Surrogate-model predictions

## cubic TiC(100)/hexagonal SrAgP(10-14)
ML-estimated r2SCAN+rVV10 results
remark: this method failed a lab check: work of separation
work of separation: 0.98 J/m²

## Pm-3n V3Sn(111) on P63/mmc NbSe2(0001)
ML-estimated r2SCAN+rVV10 results
work of separation: 2.29 J/m²

## cubic ScAs(100)/fcc Pt(110)
ML-estimated r2SCAN+rVV10 results
work of separation: 3.01 J/m²

## cubic V3Sb(111)/xenotime TbPO4(100)
ML-estimated r2SCAN+rVV10 results
remark: this method failed a lab check: work of separation
work of separation: 1.72 J/m²

## fcc Co(100)/orthorhombic HfSi(210)
ML-estimated r2SCAN+rVV10 results
work of separation: 4.14 J/m²

## monoclinic Pd7Se2(100)/tetragonal CoPt(101)
ML-estimated r2SCAN+rVV10 results
work of separation: 2.67 J/m²

## B2 HoRh(110)/monoclinic PbTi3O7(100)
ML-estimated r2SCAN+rVV10 results
remark: this method failed a lab check: work of separation
work of separation: 1.72 J/m²

## tetragonal Y2BiO2(103)/hexagonal MoTe2(0001)
ML-estimated r2SCAN+rVV10 results
remark: this method failed a lab check: work of separation
work of separation: 0.49 J/m²

## Ia-3 In2O3(100) on R-3m BaTiF6(10-10)
ML-estimated r2SCAN+rVV10 results
work of separation: 0.97 J/m²

## pyrite-type RuTe2(100)/cubic CdSe(110)
ML-estimated r2SCAN+rVV10 results
work of separation: 0.59 J/m²

## Mn5Si3-type Y5Si3(10-10)/hexagonal Cr2AlC(10-10)
ML-estimated r2SCAN+rVV10 results
work of separation: 2.23 J/m²

## R3c Ag3AsS3(11-20) on Fm-3m PbS(100)
ML-estimated r2SCAN+rVV10 results
work of separation: 0.53 J/m²

## cubic Na2S(110)/rhombohedral NaTmS2(10-14)
ML-estimated r2SCAN+rVV10 results
work of separation: 0.59 J/m²

## B2 HoRh(110)/C15 ZrW2(110)
ML-estimated r2SCAN+rVV10 results
work of separation: 3.66 J/m²

## hexagonal YB2(11-20)/trigonal Si3N4(10-10)
ML-estimated r2SCAN+rVV10 results
remark: this method failed a lab check: work of separation
work of separation: 2.91 J/m²

## N-terminated Ti3AlN(111) covered by Ti(0001)
ML-estimated r2SCAN+rVV10 results
remark: this method has passed no lab check, and failed one on pairs that react
work of separation: 4.52 J/m²

## cubic Ir(100)/cubic Ir3Ge7(100)
ML-estimated r2SCAN+rVV10 results
work of separation: 4.15 J/m²

## Im-3m Li(110) on Fm-3m LiBr(100)
ML-estimated r2SCAN+rVV10 results
remark: this method failed a lab check: work of separation
work of separation: 0.34 J/m²

## tetragonal MnPd(101)/orthorhombic TlF(001)
ML-estimated r2SCAN+rVV10 results
remark: this method failed a lab check: work of separation
work of separation: 0.95 J/m²

## R-3 MgPSe3(0001) on Pnma CaSc2O4(100)
ML-estimated r2SCAN+rVV10 results
work of separation: 0.38 J/m²

## orthorhombic SrN6(011)/cubic Mg2Sn(110)
ML-estimated r2SCAN+rVV10 results
work of separation: 0.58 J/m²

## P-3m1 ZrTe2(0001) on P-3m1 SrMg2Sb2(0001)
ML-estimated r2SCAN+rVV10 results
remark: this method failed a lab check: work of separation
work of separation: 0.44 J/m²

## cubic ScAl3(100)/hexagonal WC(11-20)
ML-estimated r2SCAN+rVV10 results
work of separation: 3.53 J/m²

## spinel ZnAl2S4(100)/tetragonal Ca4As2O(001)
ML-estimated r2SCAN+rVV10 results
work of separation: 0.67 J/m²

## cubic GeTe(110)/tetragonal Pb2ZrTiO6(100) [perovskite (110)]
ML-estimated r2SCAN+rVV10 results
work of separation: 0.85 J/m²

## tetragonal HfH2(112)/orthorhombic SrHfO3(001)
ML-estimated r2SCAN+rVV10 results
remark: this method failed a lab check: work of separation
work of separation: 2.12 J/m²

## P-3m1 La2O3(0001) on Cmc21 Cs2S3(110)
ML-estimated r2SCAN+rVV10 results
work of separation: 0.35 J/m²

## fcc Al(111)/rhombohedral Ba3Nb2O8(0001)
ML-estimated r2SCAN+rVV10 results
remark: this method failed a lab check: work of separation
work of separation: 0.35 J/m²

## hexagonal Ti2GaC(0001)/cubic SiC2N4(111)
ML-estimated r2SCAN+rVV10 results
remark: this method failed a lab check: work of separation
work of separation: 2.56 J/m²

## N-terminated MoN(11−20) covered by V(110)
ML-estimated r2SCAN+rVV10 results
remark: this method has passed no lab check, and failed one on pairs that react
work of separation: 4.71 J/m²

## hexagonal Ti2InN(10-10)/TiO2(100) [P42/mnm]
ML-estimated r2SCAN+rVV10 results
remark: this method failed a lab check: work of separation
work of separation: 1.48 J/m²

## P6/mmm MgB2(10-11) on P-3m1 Sb2Te(0001)
ML-estimated r2SCAN+rVV10 results
work of separation: 0.86 J/m²